Compound; Symmetry; System; Method; E_form [eV]
Al3Zn3N; #227; neutral missing N atom, N-rich; ML-DFT-r2SCAN; 2.74
YBiGeO5; Pbam; neutral O vacancy, O-rich; ML-DFT-r2SCAN; 3.95
SrCo2(AsO4)2; #2; neutral missing O atom, O-rich; ML-r²SCAN+U; 2.34
Ca2AsI; #122; neutral missing I atom, I-rich; ML-DFT-r2SCAN; 3.77
AlTa4Te4Se4; #216; neutral missing Se atom, Se-rich; ML-DFT-r2SCAN; 3.65
Sr3Ac3Ag5As2Se13; #2; neutral missing Se atom, Se-rich; ML-r²SCAN+rVV10; 1.69
HoAuAg; F-43m; neutral Ho vacancy, Ho-rich; ML-DFT-r2SCAN; 2.89
SmBiAsPt2; P4/nmm; neutral Pt vacancy, Pt-rich; ML-DFT-r2SCAN; 0.39
YOF; P4/nmm; neutral F vacancy, F-rich; ML-DFT-r2SCAN; 6.79
RuH3; #166; neutral missing H atom, H-rich; ML-DFT-r2SCAN; 0.34
LuScZn2Pd2; #156; neutral missing Zn atom, Zn-rich; ML-DFT-r2SCAN; 1.33
WAl4; Im-3m; neutral Al vacancy, Al-rich; ML-DFT-r2SCAN; 2.57
Na2MnInSe4; P2/m; neutral Mn vacancy, Mn-rich; ML-DFT-r2SCAN; 3.34
Fe3CoMoPt8W3; #2; neutral missing Co atom, Co-rich; ML-DFT-r2SCAN; 1.31
MgPt2O6; #162; neutral missing O atom, O-rich; ML-DFT-r2SCAN; 1.71
YNbB2; #166; neutral missing B atom, B-rich; ML-DFT-r2SCAN; 2.35
ordered Ba0.5Ca0.5Hf0.5Zr0.5O3; #65; neutral missing O atom, O-rich; ML-DFT-r2SCAN; 6.95
FeAl13; #12; neutral missing Fe atom, Fe-rich; ML-DFT-r2SCAN; 2.28
Li3BiO6; #65; neutral missing Li atom, Li-rich; ML-DFT-r2SCAN; 4.70
LiNiZn; P-62m; neutral Zn vacancy, Zn-rich; ML-DFT-r2SCAN; 1.47
BaUTaO6; #163; neutral missing Ba atom, Ba-rich; ML-r²SCAN+U; 7.60
LaNbTl2Pt2O11; #6; neutral missing La atom, La-rich; ML-DFT-r2SCAN; 12.29
BaNb3V8As3O24; #14; neutral missing Nb atom, Nb-rich; ML-DFT-r2SCAN; 7.00
ThP2S6; #84; neutral missing S atom, S-rich; ML-r²SCANh; 1.39
Ti3C2; #12; neutral missing C atom, C-rich; ML-DFT-r2SCAN; 2.50
Na2YbGeO4; #121; neutral missing O atom, O-rich; ML-DFT-r2SCAN; 4.18
GaBiSe3; Pnma; neutral Se vacancy, Se-rich; ML-r²SCAN+rVV10; 1.95
ScTaO4; P2/c; neutral O vacancy, O-rich; ML-DFT-r2SCAN; 6.62
Ca2Cd2As2Se; R-3m; neutral Se vacancy, Se-rich; ML-r²SCAN+rVV10; 5.18
Ru3Rh; #194; neutral missing Ru atom, Ru-rich; ML-DFT-r2SCAN; 2.41
Cr3GaO6; #206; neutral missing O atom, O-rich; ML-DFT-r2SCAN; 5.27
BiHg2Te4; #164; neutral missing Te atom, Te-rich; ML-r²SCAN+rVV10; 0.60